Surrogate-model predictions

polar orthorhombic HfO₂ (Pca2₁), Hf-site Li neighboring O-site As / estimated HSE06 hybrid DFT / binding energy (positive if they attract) (As_O(+3) + Li_Hf(-2) → As_O–Li_Hf(+1)) 4.62 eV
ZnGaInO₄ (P2/m), Ga-site Si neighboring Zn-site P, an ordered alloy / estimated HSE06 hybrid DFT / binding energy (positive if they attract) (between neutral defects) -0.11 eV
AlN, Al-site K neighboring Al-site Ge / estimated HSE06 hybrid DFT (remark: shallow levels aren't counted) / transition level above valence band (+1/0) 1.21 eV
Si, N interstitial defect neighboring a substitutional Na atom / surrogate HSE06 hybrid DFT (remark: shallow levels aren't counted) / transition level above valence band (+1/0) 0.24 eV
Si₂N₂O (Cmc2₁), N vacancy neighboring Si-site Na / surrogate HSE06 hybrid DFT / binding energy (positive if they attract) (between neutral defects) 5.69 eV
corundum (Al₂O₃), O-site N neighboring Al-site B / estimated HSE06 hybrid DFT / binding energy (positive if they attract) (B_Al(0) + N_O(+3) → B_Al–N_O(+3)) 2.76 eV
ZnTe, Zn-site Nb neighboring Zn-site B / ML-estimated HSE06 hybrid DFT (remark: shallow levels aren't counted) / transition level above valence band (+1/0) 1.48 eV
GaP, Ga-site In neighboring P-site Cl / surrogate HSE06 hybrid DFT / binding energy (positive if they attract) (Cl_P(+1) + In_Ga(0) → Cl_P–In_Ga(+1)) 0.27 eV
2H-WS₂ (P6₃/mmc), W-site La neighboring W-site Ge / ML-HSE06 hybrid DFT / binding energy (positive if they attract) (Ge_W(0) + La_W(-1) → Ge_W–La_W(-1)) 0.82 eV
2H-MoS₂ (P6₃/mmc), Mo-site Sr neighboring Mo-site P / estimated HSE06 hybrid DFT / binding energy (positive if they attract) (P_Mo(-1) + Sr_Mo(-1) → P_Mo–Sr_Mo(-2)) 0.69 eV
rhombohedral AlLaO₃, Cr interstitial defect neighboring Al-site Mg / estimated HSE06 hybrid DFT / binding energy (positive if they attract) (between neutral defects) 4.26 eV
GaN, Ga-site W neighboring Ga-site In / ML-HSE06 hybrid DFT (remark: shallow levels aren't counted) / transition level above valence band (+3/+2) 1.21 eV
zinc-blende BN, Cu interstitial defect neighboring B-site Fe / ML-HSE06 hybrid DFT (remark: shallow levels aren't counted) / transition level above valence band (-1/-2) 5.52 eV
monoclinic ZrO₂ (P2₁/c), Zr-site Ta neighboring Zr-site Nb / ML-estimated HSE06 hybrid DFT / binding energy (positive if they attract) (Nb_Zr(-1) + Ta_Zr(0) → Nb_Zr–Ta_Zr(-1)) 0.09 eV
ZnO, migration of the Ru interstitial, 2+ charge state / estimated r2SCAN meta-GGA / migration barrier 1.33 eV
YOF (R-3m), migration of the Zr interstitial, rhombohedral, 2+ charge state / ML-HSE06 hybrid DFT / migration barrier 1.82 eV